1. tetragonal HgThV2O8 (I-4m2): ML-r2SCAN+U modulus of rigidity (G) 32.2 GPa
2. monoclinic AlInGe2Sb2S2(11-1) surface (Cm): ML-r2SCAN IP 5.03 eV
3. monoclinic Fe5Cr (C2/m): ML-r2SCAN Drude plasma energy ħΩ_p 4.27 eV
4. amorphous Nb89Zr11 oxide: ML-r2SCAN+rVV10 (remark: a learned potential made the glass) density ρ 4.29 g/cm^3
5. Cr(110) on MoSi2(101) (molybdenum disilicide structure): ML-r2SCAN+rVV10 (remark: this method failed a lab check) work of separation (WoS) 4.22 J m⁻²
6. B13C2(0001) (R-3m) contact to InF3(11-20) (R-3c), lattice match 3: ML-r2SCAN+rVV10 with HSE06 band edges (remark: this method failed a lab check) n-type SBH 0.58 eV
7. 3C-silver, dilute Mo impurity: ML-r2SCAN heat of solution with respect to the pure elemental solute 2.63 eV
8. CdZnTe2(110) with an Au3Zn overlayer: ML-r2SCAN energy per unit interface area 0.57 J m⁻²
9. Ba3P2O8(0001) (R-3m)/NbO2(101) (I41/a) heterojunction: ML-r2SCAN+rVV10 with HSE06 band edges hole barrier from Ba3P2O8 into NbO2 -2.42 eV
10. K4ZnMnV4O14 (P-4): ML-r2SCAN formation energy -2.42 eV atom⁻¹
11. cubic ZnBe3Te4 (P-43m), lithium replacing beryllium, at the chemical potential limit most favorable to the defect: ML-r2SCAN with HSE06 band edges (remark: further charges may be stable) formation energy with the Fermi level at midgap -0.21 eV
12. tetragonal Ti3Po9Bi6Sb4 (P4/mmm): ML-r2SCAN+rVV10 modulus of rigidity (G) 21.4 GPa
13. monolayer SnSe on ZrSiSe: ML-r2SCAN+rVV10 unrelaxed separation energy per unit area 0.38 J m⁻²
14. orthorhombic NbAl6CuNi3 (Pmm2): ML-r2SCAN formation energy -0.47 eV atom⁻¹
15. AlGaN2(000-1) with a TiNi2Ga overlayer: ML-r2SCAN energy per unit interface area 0.74 J m⁻²
16. 1L-TiS3/Co(0001) interface: ML-r2SCAN+rVV10 with HSE06 band edges (remark: this method failed a lab check) n-type SBH 0.12 eV
17. tetragonal La8InSe4 (I4/m): ML-r2SCAN+rVV10 Drude plasma energy ħΩ_p 1.97 eV
18. P-6m2 MoP(10-10) on Ibam SiSe2(110), fit 4: ML-r2SCAN+rVV10 with HSE06 band edges (remark: this method failed a lab check) n-type SBH 1.19 eV
19. Ruddlesden–Popper Ba3Sn2O7(110) surface, from the bulk band edges: ML-r2SCAN IP 6.18 eV
20. trigonal Li3BaCoZr4O12(11-20) surface (P3m1): ML-r2SCAN+rVV10 IP 5.33 eV
21. cubic lithium tungstate (Li2WO4) (Fd-3m), neutral oxygen vacancy, O-rich limit: ML-r2SCAN+U defect formation energy 5.51 eV
22. triclinic Cs2SrTiO4 (P1): ML-r2SCAN static relative permittivity 9.9
23. cubic ZrSc4Zn2PtAu16 (F-43m): ML-r2SCAN bulk modulus K 139 GPa
24. orthorhombic Sr32As15P5F4 (Cmce): ML-r2SCAN r2SCAN-calculated ε_inf 7.03